Machine-learning estimates, not calculations

Within ML-predicted r²SCAN+rVV10, P42/nmc Nb4O5(201) on Pm-3m LaPb3(111) is found to have a work of separation per unit area of 1.46 J m-2.

Pt3Sn(111) on Sr-ended SrVO3(001) (cubic perovskite structure) was studied in ML-predicted r²SCAN+rVV10 (remark: this method has passed no lab check, and failed one on pairs that react), where its interface separation energy equals 1.26 J m-2.

Within ML-predicted r²SCAN+rVV10, a film of Fddd TiSi$_{2}$ (010) on P6$_{3}$/mmc Os (0001) is found to have a work of separation per unit area of 4.73 J m-2.

Within ML-predicted r²SCAN+rVV10, a film of P6$_{3}$mc MoN (11-20) on F-43m AlAs (110) (remark: this method failed a lab check: work of separation) is found to have a work of separation per unit area of 1.84 J m-2.

a film of Pm-3m BaNbO$_{3}$ (100) on C2/m TiO (20-1) was studied in ML-predicted r²SCAN+rVV10, where its work of separation per unit area equals 3.42 J m-2.

Within ML-predicted r²SCAN+rVV10, a film of Pm-3m LaMg (110) on Cmc2$_{1}$ Si$_{2}$N$_{2}$O (100) (remark: this method failed a lab check: work of separation) is found to have a work of separation per unit area of 3.59 J m-2.

Within ML-predicted r²SCAN+rVV10, a film of Pm-3n V$_{3}$Sb (110) on I4/m Nb$_{5}$Se$_{4}$ (110) is found to have a work of separation per unit area of 3 J m-2.

P4/mbm Hf3Si2(110) on I-42d CuBSe2(110) was studied in ML-predicted r²SCAN+rVV10 (remark: this method failed a lab check: work of separation), where its work of separation per unit area equals 3.09 J m-2.

Within ML-predicted r²SCAN+rVV10, Pm-3m RuAl(110) on C2/m MnPS3(001) (remark: this method failed a lab check: work of separation) is found to have a work of separation per unit area of 1.33 J m-2.

Within ML-predicted r²SCAN+rVV10, Pm-3m TmAu(110) on Immm Nb3B4(101) is found to have a work of separation per unit area of 3.2 J m-2.

a film of P4$_{2}$/mnm V$_{8}$N (100) on P2$_{1}$/c As$_{2}$Se$_{3}$ (010) was studied in ML-predicted r²SCAN+rVV10 (remark: this method failed a lab check: work of separation), where its work of separation per unit area equals 3.13 J m-2.

Fm-3m NiSi2(110) on C2/m Nb2Se(100) was studied in ML-predicted r²SCAN+rVV10, where its work of separation per unit area equals 1.99 J m-2.

a film of P6$_{3}$/mmc C (0001) on P4/mmm BaNb$_{7}$O$_{9}$ (001) was studied in ML-predicted r²SCAN+rVV10, where its work of separation per unit area equals 0.82 J m-2.

a film of P6$_{3}$/mmc Hf (0001) on Fm-3m ErAs (100) was studied in ML-predicted r²SCAN+rVV10, where its work of separation per unit area equals 2.45 J m-2.

Within ML-predicted r²SCAN+rVV10, Pm-3n V3Si(100) on Pnma Ca2Si(100) (remark: this method failed a lab check: work of separation) is found to have a work of separation per unit area of 1.93 J m-2.

Within ML-predicted r²SCAN+rVV10, a film of Pnma Pt$_{3}$Ge$_{2}$ (001) on R-3m Bi$_{4}$Se$_{3}$ (0001) is found to have a work of separation per unit area of 0.77 J m-2.